A machine-learned model estimated all of the following values to approximate the stated functional; they are not calculations or measurements. Some random noise has been added.

[ML-r2SCAN] The segregation energy (negative when the best interface site is more stable than a site inside the semiconductor) for substitutional N where ErSb (rock salt) meets SiGe(110) (remark: an idealized interface) is about -3.01 eV.
Note that the ML-r2SCAN+rVV10 interfacial work of separation (both surfaces relaxed, impurity retained by the one that binds it more strongly) for Ta-ended Ta2B(001) (CuAl2 structure) coated with NiAl(110), with F at an areal density of 10.5 nm^-2 at the boundary (remark: this method has passed no lab check, and failed one on pairs that react) is 0.4 J/m2.
When a pair of adjacent defects in Ge (Fd-3m) comprising a single Bi atom replacing Ge and the Mg_Ge substitutional defect is treated with ML-HSE06, the binding energy (separated minus paired, all defects neutral) is about 1.8 eV.
For reference, the ML-HSE06 association energy (energy released on pairing, with all species neutral) for the nearest-neighbour pair of the Br-on-As substitution and a single Ti interstitial in zinc-blende BAs is 1.3 eV.
Checked the ML-r2SCAN segregation energy per dopant atom for Sn on a host lattice site at the interface of Si(001) with an overlayer of VIr (relaxed from COD 2310206) (remark: an idealized interface) and got -0.2 eV.
The ML-HSE06 value of the binding energy (neutral pair relative to its separate neutral parts, positive if bound) for an extra Co atom between lattice sites directly beside the Ta_Ge substitutional defect in SiGe, ordered as zinc blende (the real alloy is random) is 1.16 eV.
We report the ML-r2SCAN+rVV10 relaxed adhesion energy (work per area to split the interface, minimized over which surface keeps the impurity) for the Au(001)/CrB-type TaB(101) boundary decorated with S at a dose of 1.1e15 cm^-2 (remark: this method has passed no lab check, and failed one on pairs that react) as 0.7 J/m2.
Based on ML-HSE06, the trapping energy (energy released when the neutral cluster binds one more neutral interstitial) for the complex formed when a single N interstitial joins a vacancy with three Zn on neighbouring lattice sites in silicon is estimated at 3.3 eV.
Property: impurity-modified work of separation; system: Ni(111) on orthorhombic perovskite-type LaInO3(100) with H at a dose of 2.1e14 cm^-2 between them (remark: this method failed a lab check: a work of adhesion's change between two substrates); ML-r2SCAN+rVV10 value: 1.9 J/m2.
Entry for Sr substituting for Si in the first coordination shell of one Mo atom in place of a host Si atom in silicon: ML-HSE06 association energy (energy released on pairing, with all species neutral) = 2.4 eV.
What does ML-HSE06 give for the pair binding energy (neutral charge states, negative if unbound) of a pair of adjacent defects in monolayer MoTe2 comprising the P_Mo substitutional defect and Ca substituting for Te? 1.4 eV.
The ML-r2SCAN prediction for the dopant segregation energy (positive if the dopant prefers the semiconductor interior to every interface site) of Te on the Ge sublattice where amorphous Al2Si2O7 meets Ge(001) (remark: an idealized interface; a learned potential made the glass) is -2.68 eV.
The ML-r2SCAN+rVV10 data give the relaxed interfacial work of separation for the Pd(111)/Zr-ended aluminium diboride-type ZrB2(0001) interface with 3.3e14 atoms/cm² of C (remark: this method has passed no lab check, and failed one on pairs that react) as 5.4 J/m².
For interstitial Au located at the SiGe(001)/amorphous Ti0.6Zn0.4O1.6 boundary (remark: an idealized interface; a learned potential made the glass), ML-r2SCAN gives the bulk-to-interface segregation energy as -1.4 eV.
Turning to the Al3Sc(111)/TiSi2(111) (C54 structure) boundary decorated with 5.9 atoms of Cr per square nanometre (remark: not checked against measurements), the ML-r2SCAN work of separation after relaxation amounts to 2.8 J/m2.
